Crystal	Symmetry	Theory	Remark	Result
amorphous Al48Si36Mg16 oxide	-	ML-r2SCAN+rVV10	a learned potential made the glass	Young's modulus 107 GPa
orthorhombic O6SbTaTi	Pna2_1, No. 33	ML-DFT (r2SCAN)	-	shear modulus 73 GPa